Estimates from a network trained on simulations for real and hypothetical materials (not calculations):

1. hexagonal LaSbSiO6 in P-6c2: ML-r²SCAN, quasi-harmonic to first order mean linear thermal expansion at 300 K by r2SCAN 3.9 10⁻⁶/K
2. monoclinic Y2CoCl8(001) slab in C2/m, from the bulk band edges: ML-HSE ionization energy 8.40 eV
3. Gd3(BO3)S3 in P-1: ML-r²SCAN formation energy -2.85 eV/atom
4. MgNiCo3O8 in R-3m, neutral Co vacancy, Co-rich: ML-r²SCAN formation energy 5.25 eV
5. CaRh2O4 in Pnma, at 300 K: ML-r²SCAN isotopically pure lattice thermal conductivity 15.2 W/(m K)
6. CaBi2Se4 in Imma, Ho on Bi's site, in the growth that favours it most: ML-r²SCAN with HSE06 band edges (remark: further charges may be stable) formation energy with Fermi level in mid gap 0.10 eV
7. trigonal KAc2AsTe2 in P-3m1: ML-HSE predicted band gap 1.56 eV
8. NiTi4N3 in P63/mmc: ML-r²SCAN formation energy -1.52 eV/atom
9. Fm-3m Xe(110)/F-43m ZnS(111)A stack: ML-r²SCAN+rVV10 with HSE06 band edges valence offset (film less substrate) -2.09 eV
10. monoclinic Rb4Zr4S7OF4 in P21/m: ML-r²SCAN0 (remark: without LO-TO splitting) highest zone-center phonon frequency 768 cm-1
11. a-Ge0.2Si0.07P0.73: ML-r²SCAN+rVV10 (remark: a learned potential made the glass) Young's modulus 47.6 GPa
12. tetragonal SmZnAsO in P4/nmm: ML-HSE electronic permittivity 8.6
13. film of P42/mnm ZnSb2O6(100) on Cmce CoGe2(110): ML-r²SCAN+rVV10 (remark: this method failed a lab check) work of separation 1.91 J/m²
14. amorphous SiO2–HfO2 dielectric stack incorporating a layer of La–Nd–O with cation fractions of 75% La and 25% Nd: ML-r²SCAN (remark: a learned potential made the glass; this method failed a lab check; the HfO2 is largely crystalline) threshold shift -0.631 V
15. single-layer WSSe (Se side down) contacted by Mo(100): ML-r²SCAN+rVV10 unrelaxed work of separation 1.47 J/m²
16. Ba2LuRuO6 in P41212: ML-r²SCAN predicted band gap 1.10 eV
17. monoclinic LiBe2AlTe4 in Pc: ML-r²SCAN+rVV10 predicted band gap 2.44 eV
18. tetragonal yttrium (Y) in I41/amd, Se as a dilute alloying solute: ML-r²SCAN heat of solution from its element -2.65 eV
19. monoclinic Cu2AgTcO6 in C2: ML-r²SCAN electronic permittivity by r2SCAN 9.1
20. amorphous Ge25Si25Se32Te18: ML-r²SCAN with HSE06's shift (remark: a learned potential made the glass; this method failed a lab check) predicted Tauc gap 1.07 eV
21. monoclinic CuBiSe2 in C2/c: ML-r²SCAN mean linear thermal expansion at 300 K 16.2 ppm/K
22. CaMgSeS in R3m: ML-r²SCAN+rVV10 mean lattice thermal conductivity with one isotope of each element at 300 K by the Boltzmann equation in r2SCAN 6.9 W/(m K)
23. Ta3PaO4(OH)2·2H2O in P21/c: ML-HSE predicted band gap 1.06 eV
24. monoclinic HfCoIn in C2/m: ML-r²SCAN plasma frequency 2.70 eV
25. trigonal ordered In0.5Al1.5S3 in P31: ML-HSE electronic permittivity 4.77
26. tetragonal sodium lutetium tungstate (NaLuW2O8) in I-4, Lu_W defect: ML-PBE0 (remark: further charges may be stable) transition level above valence band (0/-1) 2.33 eV
27. InxGa1−xAs (x = 0.125)/AlxGa1−xSb (x = 0.0625) heterostructure, strained to GaSb (001): ML-HSE06 + SOC (remark: this method failed a lab check) electron barrier from the first layer into the second 0.83 eV
28. ZnCo2O4 in P2/m, neutral O vacancy, O-rich: ML-r²SCAN+U formation energy 3.41 eV
29. AgNO3 in C2/c: ML-r²SCAN mean electron effective mass 1.71 m_e
30. rhombohedral K15La5Tb4Sc6Te30 in R-3: ML-r²SCAN+rVV10 hole mass 0.83 m_e
31. Ba2AlSn2 in C2/m: ML-r²SCAN predicted band gap 0.00 eV
32. a-Sc0.47Si0.23Mg0.18Y0.12O1.52: an ML model of a learned potential density 3.61 g/cm³